Values estimated by a neural network for materials that may not exist (not calculations)

When Al3TaZrY2 (space group P6mm, #183) is calculated with ML-r2SCAN, quasi-harmonic to first order, the mean linear thermal expansion coefficient at room temperature from r2SCAN is 9 ×10⁻⁶ K⁻¹. When GeSn7O16 (space group Immm) is calculated with ML-r2SCAN, the direction-averaged coefficient of linear thermal expansion (CLTE) at room temperature is 4 ×10⁻⁶ K⁻¹. When LiZr4N5 (space group I4/m) is calculated with ML-r2SCAN, quasi-harmonic to first order, the mean linear thermal expansion coefficient at room temperature from r2SCAN is 8 ×10⁻⁶ K⁻¹. When Rh2Y2Sb (space group Immm, #71) is calculated with ML-r2SCAN, quasi-harmonic to first order, the mean linear thermal expansion coefficient at room temperature from r2SCAN is 11 ×10⁻⁶ K⁻¹. When TiCe3O8 (space group P63/m, #176) is calculated with ML-r2SCAN, the direction-averaged coefficient of linear thermal expansion (CLTE) at room temperature is 10 ×10⁻⁶ K⁻¹. When Ga4Y4GeSb2As5 (space group P4/n, #85) is calculated with ML-r2SCAN+rVV10, the direction-averaged coefficient of linear thermal expansion (CLTE) at room temperature is 12 ×10⁻⁶ K⁻¹. When Al3TlAs4 (space group P-43m, #215) is calculated with ML-r2SCAN, the direction-averaged coefficient of linear thermal expansion (CLTE) at room temperature is 5 ×10⁻⁶ K⁻¹. When W3Ta2Zr6HfO28 (space group P-3m1, #164) is calculated with ML-r2SCAN, the direction-averaged coefficient of linear thermal expansion (CLTE) at room temperature is 4 ×10⁻⁶ K⁻¹. We ran ML-r2SCAN on In4Ba3O9 (space group R-3, #148) and found that its direction-averaged coefficient of linear thermal expansion (CLTE) at room temperature is 11 ×10⁻⁶ K⁻¹. We ran ML-r2SCAN on PbGa3Ta2IO14 (space group P-1, #2) and found that its direction-averaged coefficient of linear thermal expansion (CLTE) at room temperature is 6 ×10⁻⁶ K⁻¹. We ran ML-r2SCAN, quasi-harmonic to first order on Ga2Nb2ZrHf3 (space group Pmmm, #47) and found that its mean linear thermal expansion coefficient at room temperature from r2SCAN is 8 ×10⁻⁶ K⁻¹. We ran ML-r2SCAN on olivine-type calcium thiosilicate and found that its direction-averaged coefficient of linear thermal expansion (CLTE) at room temperature is 9 ×10⁻⁶ K⁻¹.